Neural-network predictions for real and hypothetical materials (not calculations):

Gd3NpO4Br4 [Amm2], (102) slab, from the bulk band edges
functional: ML-r²SCAN
VBM depth below vacuum: 4.1 eV

bismuth(III) phosphate [I41/a]
functional: ML-r2SCAN+U
shear modulus G: 53 GPa

Mo3Si contact to InAlAs2(001)
functional: ML-r2SCAN with HSE06 band edges
remark: this method failed a lab check
Schottky barrier height for electrons: 0.6 eV

ThTi7O16 [P1], (001) slab
functional: ML-r²SCAN
E_surf: 1.0 J m⁻²

PbMgMnCl6 [P-31c]
functional: ML-r2SCAN+U+rVV10
m_h: 1.7 m₀

InAsP (P content 18.75%)/AlGaAs (Al content 56.25%) heterostructure grown on InP(001)
functional: ML-HSE06 with spin–orbit coupling
remark: this method failed a lab check
VBO (InAs0.8125P0.1875 − Al0.5625Ga0.4375As): 0.2 eV

TbPtSb [F-43m], Rh_Sb center, under the most favorable growth conditions for the defect
functional: ML-r2SCAN with HSE06 band edges
remark: further charges may be stable
formation energy (E_F = E_g/2): 2.3 eV

Ag3Cu on a-ZrO2, with 4.5 O/nm² at the interface
functional: ML-r²SCAN
remark: a learned potential made the glass; this method failed a lab check
effective metal work function: 5.5 eV

Sn3Ru [Immm]
functional: ML-r²SCAN
B_0: 90 GPa

Na2RbTeSeO5F3 [P21/c]
functional: ML-r²SCAN
B_0: 27 GPa

V2C contact to N-terminated diamond(110)
functional: ML-r²SCAN
interface energy per unit area: 5.1 J m⁻²

BaLa7Zn12Ga2Ag4Sn14 [P-4m2]
functional: ML-r²SCAN
plasma energy: 2.9 eV

U3Co4Ge7 [I4/mmm]
functional: ML-r²SCAN
room-temperature resistivity: 90 micro-ohm cm

crystalline OsVN2 on a-Al2O3, with 4.5 O/nm² at the interface
functional: ML-r²SCAN
remark: a learned potential made the glass; this method failed a lab check
effective metal work function: 5.5 eV

film of TiTe2(0001) on monoclinic Al2O3(100)
functional: ML-r2SCAN+rVV10
remark: this method failed a lab check
work of separation per unit area: 0.3 J m⁻²

Bi2ScO4Cl [C2/m]
functional: ML-r2SCAN+rVV10
lattice contribution to the thermal conductivity at room temperature (directional average, single isotope per element, r2SCAN + BTE): 5 W m⁻¹ K⁻¹